A fitted model's guesses for real and hypothetical materials (not simulated directly):

[ML-DFT (r2SCAN)] ordered Hf0.5Zr1.5Zn (No. 123): interband ε2 (2 eV) = 22